Surrogate-model predictions

estimated r²SCAN+rVV10 predicts that NiS (02-21) (R3m) covered by Pt2Si (112) (I4/mmm) has a work of interfacial separation of 1.7 J m-2.
estimated r²SCAN+rVV10 predicts that YGe (111) (Cmcm) covered by YPt2 (110) (Fd-3m) has a work of interfacial separation of 2.67 J m-2.
estimated r²SCAN+rVV10 gives IrO2 (100) (P4_2/mnm) covered by Ag3Sn (001) (Pmmn) a work of interfacial separation of 1.65 J m-2.
estimated r²SCAN+rVV10 predicts that Ag2SO4 (001) (Fddd) covered by TbHg (111) (Pm-3m) (remark: this method failed a lab check: work of separation) has a work of interfacial separation of 2.6 J m-2.